Output of a DFT surrogate for real and hypothetical materials (not simulated directly):

* B2 Ba2 O6 Sr1 (110) (space group P2_1), from the bulk band edges: ML-r²SCAN IP 4.42 eV
* BaC2 (space group C2/c), (111) surface, from the bulk band edges: ML-r²SCAN IP 4.83 eV
* Be1 Cl10 Cs2 Zn3 (102) (space group P2_1), from the bulk band edges: ML-HSE06 IP 8.22 eV
* CaY2HfSe6 (space group Imma), (211) surface, from the bulk band edges: ML-HSE06 IP 5.86 eV
* Au1 O6 Pt1 Sb1 (10-12) (space group P-31c), from the bulk band edges: ML-HSE06 IP 7.78 eV
* Ag1 Al1 Te4 Zn2 (102) (space group I-42m), from the bulk band edges: ML-HSE06 IP 5.63 eV
* HfSi2O6 (space group Pbcn), (110) surface, from the bulk band edges: ML-r²SCAN IP 8.11 eV
* Br3 H6 O12 Tl1 (011) (space group P-1), from the bulk band edges: ML-HSE06 IP 8.85 eV
* Ca1 Sc2 Se2 Te2 (10-3) (space group P2/m), from the bulk band edges: ML-r2SCAN+rVV10 IP 4.99 eV
* Br5 Rb1 Sn2 (111) (space group I4/mcm), from the bulk band edges: ML-r2SCAN+rVV10 IP 6.16 eV
* Ag5 Al1 F14 Fe1 Mn2 (111) (space group Pma2), from the bulk band edges: ML-r²SCAN IP 5.07 eV
* Li10 P4 Zn1 (100) (space group P-43m), from the bulk band edges: ML-r²SCAN IP 3.36 eV
* Cu2 O12 Re1 Tc2 Zn4 (20-3) (space group P1), from the bulk band edges: ML-HSE06 IP 5.71 eV
* O6 Pd1 Sb2 (100) (space group P2_1/c), from the bulk band edges: ML-r2SCAN+rVV10 IP 6.81 eV
* Sr3B2P4 (space group Pnma), (011) surface, from the bulk band edges: ML-r2SCAN+rVV10 IP 3.92 eV
* Cr1 O24 P6 Ta3 (0001) (space group R3), from the bulk band edges: ML-HSE06 IP 9.68 eV
* zinc metastannate (ZnSnO3) (space group Pnma), (001) slab, from the bulk band edges: ML-r²SCAN IP 7.20 eV
* Fr4Pu2Zn3Cd3Si3O18 (space group Pmm2), (112) surface, from the bulk band edges: ML-HSE06 IP 5.64 eV
* Bi2 Cs1 Na8 P1 Se7 (001) (space group C222), from the bulk band edges: ML-r2SCAN+rVV10 IP 3.44 eV
* Al1 La1 Mg2 Se5 (130) (space group Cmc2_1), from the bulk band edges: ML-r2SCAN+rVV10 IP 5.70 eV
* As2 Ca1 O6 (010) (space group P2_1/c), from the bulk band edges: ML-HSE06 IP 10.08 eV
* Ca2LuSbO6 (space group Fm-3m), (110) surface, from the bulk band edges: ML-HSE06 IP 6.88 eV
* silver triflate (AgCSO3F3) (space group R-3), (0001) slab, from the bulk band edges: ML-HSE06 IP 7.62 eV
* Na3 Se4 V1 (100) (space group P-43m), from the bulk band edges: ML-r²SCAN IP 4.90 eV
* Br1 Ca1 H1 S1 (21-30) (space group P6_3mc), from the bulk band edges: ML-r2SCAN+rVV10 IP 6.65 eV
* Ba2 Co1 O6 W1 (010) (space group P2_1/c), from the bulk band edges: ML-r2SCAN+U IP 5.78 eV
* Mn1 O5 Se2 (001) (space group C2/c), from the bulk band edges: ML-HSE06 IP 6.07 eV
* ordered In0.5Ga0.5P (101) (space group I-42d), from the bulk band edges: ML-r²SCAN IP 5.04 eV
* O9 S1 Te1 Zn1 Zr3 (102) (space group P222), from the bulk band edges: ML-HSE06 IP 6.66 eV
* MgTiO2F2 (space group Cmmm), (010) surface, from the bulk band edges: ML-HSE06 IP 8.77 eV
* Ga2 Si1 Te1 (110) (space group I-42d), from the bulk band edges: ML-HSE06 IP 5.09 eV
* Hf1 La1 O6 Sb1 (120) (space group P2/c), from the bulk band edges: ML-r²SCAN IP 7.14 eV